Estimates from a network trained on simulations for possibly hypothetical materials (not first-principles results):

RhY$_{2}$Ge$_{3}$ (P6/mmm, hexagonal) was studied in ML-r2SCAN, where its elastic tensor component C$_{44}$ equals 44.8 GPa. Zn$_{4}$OS$_{3}$ (R3m, rhombohedral) was studied in ML-r2SCAN, where its elastic tensor component C$_{44}$ equals 31.6 GPa. Within ML-r2SCAN, CrTa$_{12}$O$_{33}$ (C2, monoclinic) is found to have an elastic tensor component C$_{44}$ of 58.7 GPa. InMnZr$_{2}$ (P6$_{3}$/mmc, hexagonal) was studied in ML-r2SCAN, where its elastic tensor component C$_{44}$ equals 47.8 GPa. Within ML-r2SCAN, MoNi4Ru (Cmmm) is found to have an elastic tensor component C$_{44}$ of 146.2 GPa. Within ML-r2SCAN, Ti$_{2}$NpCeBa$_{2}$O$_{12}$ (C2/m, monoclinic) is found to have an elastic tensor component C$_{44}$ of 39.3 GPa. Within ML-r2SCAN, K2Li2TaTiF13 (P1) is found to have an elastic tensor component C$_{44}$ of 14.0 GPa. Ti$_{3}$SbO (Pm$\bar{3}$m, cubic) was studied in ML-r2SCAN, where its elastic tensor component C$_{44}$ equals 61.3 GPa. C$_{20}$H$_{14}$CaN$_{16}$S$_{2}$ (P$\bar{1}$, triclinic) was studied in ML-r2SCAN+rVV10, where its elastic tensor component C$_{44}$ equals 9.4 GPa. InAu$_{2}$Ba$_{2}$ (P4/mbm, tetragonal) was studied in ML-r2SCAN, where its elastic tensor component C$_{44}$ equals 19.3 GPa. YB$_{4}$ (P4/mbm, tetragonal) was studied in ML-r2SCAN, where its elastic tensor component C$_{44}$ equals 114.8 GPa. Within ML-r2SCAN, Pt$_{2}$Cu$_{2}$In$_{2}$ZrSm (P2/m, monoclinic) is found to have an elastic tensor component C$_{44}$ of 48.8 GPa. MoMg2SiN (P4/mbm) was studied in ML-r2SCAN, where its elastic tensor component C$_{44}$ equals 71.1 GPa. Within ML-r2SCAN+rVV10, Nb$_{2}$Sc$_{4}$SbSe (P2/m, monoclinic) is found to have an elastic tensor component C$_{44}$ of 53.7 GPa. Within ML-r2SCAN+rVV10, Zn$_{2}$CaSb$_{2}$ (P$\bar{3}$m1, trigonal) is found to have an elastic tensor component C$_{44}$ of 14.4 GPa. Ti3Zn8In4Cu4Pd (Cm) was studied in ML-r2SCAN, where its elastic tensor component C$_{44}$ equals 51.6 GPa. Zr$_{3}$Zn$_{3}$B$_{4}$Ru$_{5}$Au$_{5}$ (Pm, monoclinic) was studied in ML-r2SCAN, where its elastic tensor component C$_{44}$ equals 74.9 GPa. Within ML-r2SCAN, LaPb$_{6}$O$_{7}$Cl (C2/m, monoclinic) is found to have an elastic tensor component C$_{44}$ of 15.3 GPa. Within ML-r2SCAN, ScInGa (F-43m) is found to have an elastic tensor component C$_{44}$ of 38.1 GPa. Within ML-r2SCAN, In$_{3}$BiTe$_{6}$ (P$\bar{1}$, triclinic) is found to have an elastic tensor component C$_{44}$ of 9.9 GPa. V2AgRu3 (P4/mmm) was studied in ML-r2SCAN, where its elastic tensor component C$_{44}$ equals 81.5 GPa. Within ML-r2SCAN+U, Cu7Ge6Mo2F24 (P-4) is found to have an elastic tensor component C$_{44}$ of 7.3 GPa. Mo$_{2}$BaF$_{8}$ (Immm, orthorhombic) was studied in ML-r2SCAN+U, where its elastic tensor component C$_{44}$ equals 17.1 GPa. Within ML-r2SCAN, CoFe$_{20}$Y$_{2}$B$_{6}$ (Fm$\bar{3}$m, cubic) is found to have an elastic tensor component C$_{44}$ of 85.6 GPa. Within ML-r2SCAN+rVV10, Ta6ReAu (Pm-3) is found to have an elastic tensor component C$_{44}$ of 85.4 GPa. Within ML-r2SCAN, Hf$_{2}$NiS$_{3}$In$_{2}$ (P3m1, trigonal) is found to have an elastic tensor component C$_{44}$ of 29.6 GPa. Within ML-r2SCAN, Ru$_{4}$RhCaGe$_{2}$ (P4/mmm, tetragonal) is found to have an elastic tensor component C$_{44}$ of 60.9 GPa. Bi$_{3}$Y (Pm$\bar{3}$m, cubic) was studied in ML-r2SCAN+rVV10, where its elastic tensor component C$_{44}$ equals 12.0 GPa. BaCa4Se5 (I41/a) was studied in ML-r2SCAN, where its elastic tensor component C$_{44}$ equals 25.3 GPa. Within ML-r2SCAN, Ir$_{9}$Cu$_{12}$Zn$_{3}$Y$_{2}$La (R$\bar{3}$m, rhombohedral) is found to have an elastic tensor component C$_{44}$ of 46.6 GPa. Within ML-r2SCAN, SnRh$_{2}$Sr (P6$_{3}$/mmc, hexagonal) is found to have an elastic tensor component C$_{44}$ of 30.7 GPa. Within ML-r2SCAN, Ba2GaRuSi4 (Amm2, #38) is found to have an elastic tensor component C$_{44}$ of 44.7 GPa.